{"formula": "tetragonal Pt5Ga2Sc9Sr", "sg": "I4/mmm, #139", "xc": "ML-r²SCAN", "modulus of elasticity in tension [GPa]": 96}
{"formula": "orthorhombic SnCr3Ta2La2", "sg": "Cmmm, #65", "xc": "ML-r²SCAN", "hyperbolic window width [eV]": 0.000}
{"formula": "monoclinic Al2GaSc3ZnO10", "sg": "C2/c, #15", "xc": "ML-r²SCAN", "hole DOS effective mass [m_0]": 4.5}
{"formula": "tetragonal Ag4P", "sg": "I4/m, #87", "xc": "ML-r²SCAN", "imaginary permittivity ε″ at 633 nm": 20.8}
{"formula": "monoclinic UCoYNaO6", "sg": "P21, #4", "xc": "ML-r²SCAN", "absolute hydrostatic piezoelectric constant dh [pC/N]": 3.82}
{"formula": "SrMg2Ge2", "sg": "I4/mmm", "xc": "ML-r²SCAN", "volumetric mass density [g/cm^3]": 4.00}
{"formula": "monoclinic Ru32Si15B", "sg": "Cm, #8", "xc": "ML-r²SCAN", "magnitude of the spin polarization at the Fermi level [%]": 1.9}
{"formula": "triclinic C7H6Pd4O", "sg": "P-1, #2", "xc": "ML-r2SCAN+rVV10 shifted to the HSE06 gap", "threshold energy for direct absorption of 1 per micrometer [eV]": 2.16}